Estimates for ideal, clean interfaces

{"compound": "P6/mmm YCu5(11-21) on Pm-3m TmIn3(110)", "method": "ML-predicted r2SCAN+rVV10", "work of interfacial separation [J m-2]": 2.45}
{"compound": "Pb(111) on IrO2(110) (rutile structure)", "method": "ML-predicted r2SCAN+rVV10", "remark": "this method has passed no lab check, and failed one on pairs that react", "work of separation (WoS) [J m-2]": 1.77}
{"compound": "platinum silicide (111) with a silver(001) overlayer", "method": "ML-predicted r2SCAN+rVV10", "remark": "this method has passed no lab check, and failed one on pairs that react", "work of separation (WoS) [J m-2]": 2.1}
{"compound": "diiridium phosphide (100)/zinc indium selenide (001) interface", "method": "ML-predicted r2SCAN+rVV10", "remark": "this method failed a lab check: work of separation", "work of interfacial separation [J m-2]": 2.33}